Predictions of a model fitted to DFT for possibly hypothetical materials (not simulated directly).

crystal & method & d$_{min}$ (film–substrate) [Å] \\
\hline
CdS(110) (F$\bar{4}$3m)/VFeSb(110) (F$\bar{4}$3m) & ML-r²SCAN+rVV10 & 2.3 \\
P4/mmm CoPt(001) on Pmn21 Cu2HgSiS4(010) & ML-r²SCAN+rVV10 & 2.3 \\
Pnma MoO3(100) on P63/mmc MoSe2(0001) & ML-r²SCAN+rVV10 & 3.1 \\
CaS(100) (Fm$\bar{3}$m)/Si$_3$Ge(210) (P$\bar{4}$m2) [diamond structure (310)] & ML-r²SCAN+rVV10 & 2.3 \\
Cu(111) (Fm$\bar{3}$m)/CuInS$_2$(103) (I$\bar{4}$2d), fit 2 & ML-r²SCAN+rVV10 & 2.3 \\
InN(10$\bar{1}$0) (P6$_3$mc)/CuInSe$_2$(101) (I$\bar{4}$2d) & ML-r²SCAN+rVV10 & 2.0 \\
Nb$_2$O$_5$(100) (C2/c)/Bi$_{12}$GeO$_{20}$(100) (I23) & ML-r²SCAN+rVV10 & 2.0 \\
Al(110) (Fm$\bar{3}$m)/BaCu$_2$O$_2$(001) (I4$_1$/amd), fit 2 & ML-r²SCAN+rVV10 & 1.8 \\
ZrTe$_2$(0001) (P$\bar{3}$m1)/NbO$_2$(100) (I4$_1$/a) & ML-r²SCAN+rVV10 & 3.1 \\
MgF$_2$(101) (P4$_2$/mnm)/ZrN(100) (Fm$\bar{3}$m), fit 2 & ML-r²SCAN+rVV10 & 2.2 \\
ScF$_3$(100) (Pm$\bar{3}$m)/BaF$_2$(111) (Fm$\bar{3}$m), fit 2 & ML-r²SCAN+rVV10 & 2.0 \\
YB$_2$(10$\bar{1}$1) (P6/mmm)/AgGaTe$_2$(110) (I$\bar{4}$2d) & ML-r²SCAN+rVV10 & 2.1 \\
R-3m NaYS2(10-14) on P6/mmm NbAu2(10-10) & ML-r²SCAN+rVV10 & 2.5 \\
Ta$_2$N(11$\bar{2}$$\bar{1}$) (P$\bar{3}$1m)/NiGe(101) (Pnma) & ML-r²SCAN+rVV10 & 2.2 \\
I-42d SiO2(100) on P4/mbm Hf3Ge2(100) & ML-r²SCAN+rVV10 & 2.0 \\
Sn(100) (I4$_1$/amd)/CuAlS$_2$(101) (I$\bar{4}$2d) & ML-r²SCAN+rVV10 & 2.6 \\